ML-r2SCAN+rVV10 gives a monoclinic MgWO$_4$(110)/cubic AlAs(110) stack (remark: this method failed a lab check) a separation work of 0.72 J/m2.
ML-r²SCAN predicts that HoMn$_2$BiO$_6$ (#62) has an isotopically pure average lattice thermal conductivity at room temperature (r2SCAN, BTE) of 2.61 W m-1 K-1.